CaInCu2NiGe2 in No. 129
functional: ML-r2SCAN
interband ε2 (1 eV): 24

Hf3PdIr2ZnIn2 in No. 38
functional: ML-r2SCAN
interband ε2 (1 eV): 26

Ba2PdPtBi2 in No. 187
functional: ML-r2SCAN+rVV10
interband ε2 (1 eV): 14

Ca2Ni5Si4 in Fmmm
functional: ML-r2SCAN
interband ε2 (1 eV): 25

Ca3Zn14Ni2AgAu3 in No. 193
functional: ML-r2SCAN
interband ε2 (1 eV): 44

AgCuAl in I4mm
functional: ML-r2SCAN
interband ε2 (1 eV): 18

ScTi9Zn3Cu16W3 in No. 44
functional: ML-r2SCAN
interband ε2 (1 eV): 42

Rh3Cu2In8 in No. 65
functional: ML-r2SCAN
interband ε2 (1 eV): 32